Estimates for ideal, clean interfaces

When Fm-3m SnF₃(100) grown on Fddd Sc₂S₃(001) is calculated with ML-r²SCAN+rVV10, the work of separation is 0.7 J/m².
When Fm-3m Au(110) grown on Cmc2₁ Ge₂ON₂(110) is calculated with ML-r²SCAN+rVV10 (remark: this method failed a lab check: work of separation), the work of separation is 1.33 J/m².
When Fd-3m YRh₂(111) grown on Cmce Ga(100) is calculated with ML-r²SCAN+rVV10, the work of separation is 3.19 J/m².
We ran ML-r²SCAN+rVV10 on Hf(0001) on a TiO₂(100) (rutile type) substrate (remark: this method failed a lab check: a work of adhesion's change between two substrates) and found that its work of separation is 2.76 J/m².